Provenance: each value below was estimated by a machine-learned model emulating the named method, and none was calculated or measured. Some random noise has been added.

Density functional theory with surrogate r²SCAN+rVV10 puts the relaxed adhesion energy (work per area to split the interface, minimized over which surface keeps the impurity) for Cu(001) deposited over a sheet density of 1.3e15 Cl atoms per cm² on HfSiO4(101) (zircon structure) (remark: this method failed a lab check: a work of adhesion's change between two substrates) at 0.6 J m⁻².
Modelling an overlayer of Re(0001) on YVO4(100) (zircon structure) with Cl at an areal density of 7.9 nm^-2 at the buried interface (remark: not checked against measurements) with surrogate r2SCAN meta-GGA, one finds that the work of adhesion (energy per area to part the interface into relaxed surfaces, leaving the impurity where the energy is lower) is about 0.0 J m⁻².
The surrogate r²SCAN+rVV10 functional places the work of adhesion (energy per area to part the interface into relaxed surfaces, leaving the impurity where the energy is lower) for an overlayer of Sn(100) on Nb2O5(111) (B-type pentoxide structure) with Zr at 0.60 monolayer coverage at the buried interface (remark: this method failed a lab check: a work of adhesion's change between two substrates) at 1.37 J m⁻².
We report the surrogate r2SCAN meta-GGA interfacial work of separation for CuPd(110)/Hf-terminated SrHfO3(101) (orthorhombic perovskite structure) with 2/3 ML of C between film and substrate (remark: not checked against measurements) as 0.6 J m⁻².
Here the relaxed interfacial work of separation for the interface between Ru(0001) and Zr-terminated ZrB2(0001) (aluminium diboride structure) containing an amount of Cr equivalent to 0.31 ML (remark: this method has passed no lab check, and failed one on pairs that react) is given by surrogate r²SCAN+rVV10 as 4.05 J m⁻².
For a system consisting of ZrN(110) (rock salt structure) covered first with 1.4e15 atoms/cm² of B and then with Cr(110) (remark: not checked against measurements), the surrogate r2SCAN meta-GGA work of separation after relaxation is 4.2 J m⁻².
Based on surrogate r²SCAN+rVV10, the relaxed interfacial work of separation for Ni(111) bonded to AlN(10-10) (wurtzite structure) with an amount of H equivalent to 0.50 ML in between (remark: this method failed its lab check) is estimated at 1.59 J m⁻².
The surrogate r²SCAN+rVV10 value of the interfacial work of separation (both surfaces relaxed, impurity retained by the one that binds it more strongly) for Au(111)/Pd-terminated PdCoO2(0001) (delafossite structure) with F at 12.5 atoms per nm² between film and substrate (remark: this method has passed no lab check, and failed one on pairs that react) is about 2.0 J m⁻².
The relaxed work of separation for the CuPd(110)/YF3(001) (β-YF3 structure) interface after the addition of an amount of B equivalent to 0.29 ML (remark: this method failed a lab check: a work of adhesion's change between two substrates), according to surrogate r²SCAN+rVV10, is 0.8 J m⁻².
We consider an interface holding 13.4 atoms of S per square nanometre between Sn(100) and CoSi2(110) (fluorite structure) (remark: this method has passed no lab check, and failed one on pairs that react), for which the surrogate r²SCAN+rVV10 impurity-modified work of separation is 1.3 J m⁻².
The table lists the surrogate r2SCAN meta-GGA relaxed separation work for Pd(111) on ZnO(11-20) (wurtzite structure) with O impurities at 3.4e14 cm⁻² trapped beneath the film (remark: not checked against measurements) as about 0.9 J m⁻².
We consider the Sn(100)/HfO2(001) (baddeleyite structure) interface after the addition of an amount of O equivalent to 1 ML (remark: not checked against measurements), for which the surrogate r2SCAN meta-GGA work of separation (relaxed separated slabs minus the joined interface, per unit area, with the impurity on its preferred side) is 1.05 J m⁻².
[surrogate r²SCAN+rVV10] The work of separation for Nb(110) in contact with N-terminated Ta2N(-12-11) (ε-Fe2N structure) across an interface containing P at an areal density of 12.7 nm^-2 (remark: this method has passed no lab check, and failed one on pairs that react) is 2.3 J m⁻².
Note on an interface holding 13.5 atoms of B per square nanometre between Mo(110) and TaN(001) (rock salt structure) (remark: not checked against measurements): work of separation after relaxation with surrogate r2SCAN meta-GGA is 2.7 J m⁻².
The impurity-modified work of separation that surrogate r2SCAN meta-GGA assigns to the Ru(0001)/MgGa2O4(001) (spinel structure) interface with Si at 1/2 monolayer coverage (remark: not checked against measurements) is 1.4 J m⁻².
Using surrogate r2SCAN meta-GGA, we find that the work of separation after relaxation for the NiAl(110)/TiB(210) (FeB structure) boundary decorated with 5.1 N atoms per square nanometre (remark: not checked against measurements) is about 1.6 J m⁻².
At the surrogate r²SCAN+rVV10 level, the relaxed separation energy per unit area for the Pd(001)/CdF2(111) (fluorite structure) stack with N at a dose of 6.4e14 cm^-2 between the layers (remark: this method failed a lab check: a work of adhesion's change between two substrates) is about 0.7 J m⁻².
